Estimates for ideal, clean interfaces

Formula & Functional & Remark & Ideal work of separation [J m⁻²] \\
\hline
NbN(100) [Fm$\bar{3}$m] grown on Sc$_{3}$InN(110) [Pm$\bar{3}$m] & ML-estimated r²SCAN+rVV10 & - & 1.94 \\
P6/mmm YSi2(10-11) on Pm-3m HoHg(100) & ML-estimated r²SCAN+rVV10 & - & 2.35 \\
MgO(100) [Fm$\bar{3}$m] grown on Rb$_{2}$S$_{3}$(010) [Cmc2$_{1}$] & ML-estimated r²SCAN+rVV10 & - & 0.4 \\
PtCoO$_{2}$(0001) [R$\bar{3}$m] grown on AgYTe$_{2}$(101) [P$\bar{4}$2$_{1}$m] & ML-estimated r²SCAN+rVV10 & this method failed a lab check: work of separation & 3.12 \\
Sr$_{2}$In$_{2}$O$_{5}$(100) [Ima2] grown on RbH(110) [Fm$\bar{3}$m] & ML-estimated r²SCAN+rVV10 & - & 1.69 \\
Cd(0001) deposited on TaSi$_{2}$(10$\bar{1}$1) (C40 type) & ML-estimated r²SCAN+rVV10 & this method has passed no lab check, and failed one on pairs that react & 1.58 \\
ZnTe(111)B [F$\bar{4}$3m] grown on CdSe(0001)A [P6$_{3}$mc] & ML-estimated r²SCAN+rVV10 & - & 1.26 \\
HfH$_{2}$(112) [I4/mmm] grown on Nb(100) [Im$\bar{3}$m] & ML-estimated r²SCAN+rVV10 & - & 3.49 \\
TiAl$_{3}$(001) [I4/mmm] grown on Fe$_{3}$Si(110) [Fm$\bar{3}$m] & ML-estimated r²SCAN+rVV10 & - & 3.73 \\
VTc(111) [Pm$\bar{3}$m] grown on PdCoO$_{2}$(0001) [R$\bar{3}$m] & ML-estimated r²SCAN+rVV10 & - & 5.33 \\
Cu(001) deposited on CaTiO$_{3}$(001) (orthorhombic perovskite type) & ML-estimated r²SCAN+rVV10 & this method failed a lab check: a work of adhesion's change between two substrates & 0.97 \\
P-3m1 CaZn2As2(0001) on P42/nmc ZrO2(100) & ML-estimated r²SCAN+rVV10 & - & 1.19 \\
In(101) [I4/mmm] grown on Ra(110) [Im$\bar{3}$m] & ML-estimated r²SCAN+rVV10 & - & 1.25 \\
MgBe$_{2}$N$_{2}$(0001) [P$\bar{3}$m1] grown on AlP(111)A [F$\bar{4}$3m] & ML-estimated r²SCAN+rVV10 & - & 0.67 \\
YNiSb(100) [F$\bar{4}$3m] grown on RbCaF$_{3}$(100) [Pm$\bar{3}$m] & ML-estimated r²SCAN+rVV10 & - & 0.88 \\
Ti$_{2}$N(110) [P4$_{2}$/mnm] grown on WC(10$\bar{1}$0) [P$\bar{6}$m2] & ML-estimated r²SCAN+rVV10 & - & 5.04 \\
CuAu(101) deposited on Ta-terminated Ta$_{2}$N(10$\bar{1}$1) (ε-Fe2N type) & ML-estimated r²SCAN+rVV10 & this method has passed no lab check, and failed one on pairs that react & 3.82 \\
ZnSe(110) [F$\bar{4}$3m] grown on SrCu$_{2}$O$_{2}$(100) [I4$_{1}$/amd] & ML-estimated r²SCAN+rVV10 & - & 0.55 \\
K(110) deposited on ZrO$_{2}$($\bar{1}$11) (baddeleyite structure) & ML-estimated r²SCAN+rVV10 & this method failed a lab check: a work of adhesion's change between two substrates & 0.56 \\
CuSe$_{2}$(001) [Pnnm] grown on CaTi$_{2}$O$_{4}$(001) [Cmcm] & ML-estimated r²SCAN+rVV10 & - & 1.81 \\
Cmce Ga(001) on Pm-3m CoAl(100) & ML-estimated r²SCAN+rVV10 & - & 4.9 \\
Cu(100) [Fm$\bar{3}$m] grown on TiSi(110) [Pnma] & ML-estimated r²SCAN+rVV10 & - & 2.99 \\
Fm-3m HfB12(111) on Fm-3m CsH(100) & ML-estimated r²SCAN+rVV10 & this method failed a lab check: work of separation & 0.57 \\
Ga$_{2}$O$_{3}$(01$\bar{1}$2) [R$\bar{3}$c] grown on MgPSe$_{3}$(0001) [R$\bar{3}$] & ML-estimated r²SCAN+rVV10 & - & 0.36 \\
C2/m TaAs2(10-1) on P63/mmc Ru(10-11) & ML-estimated r²SCAN+rVV10 & - & 3.35 \\
ThNi$_{2}$(0001) [P6/mmm] grown on Rb$_{2}$S(111) [Fm$\bar{3}$m] & ML-estimated r²SCAN+rVV10 & this method failed a lab check: work of separation & 0.65 \\
Al(111) deposited on N-terminated Ta$_{2}$N(11$\bar{2}$1) (ε-Fe2N type) & ML-estimated r²SCAN+rVV10 & this method has passed no lab check, and failed one on pairs that react & 1.9 \\
P-421c Pd4S(110) on I4/m Nb5Te4(110) & ML-estimated r²SCAN+rVV10 & - & 2.21 \\
MoB$_{2}$(10$\bar{1}$1) [R$\bar{3}$m] grown on KSnAs(10$\bar{1}$0) [P6$_{3}$mc] & ML-estimated r²SCAN+rVV10 & this method failed a lab check: work of separation & 1.36 \\
Ac(111) [Fm$\bar{3}$m] grown on NbAs(103) [I4$_{1}$md] & ML-estimated r²SCAN+rVV10 & - & 2.39 \\
Al(001) deposited on C-terminated Ti$_{3}$AlC(111) (antiperovskite type) & ML-estimated r²SCAN+rVV10 & this method has passed no lab check, and failed one on pairs that react & 3.31 \\
Pm-3n Nb3Pt(111) on P-62m Pd2Si(10-10) & ML-estimated r²SCAN+rVV10 & - & 4.24 \\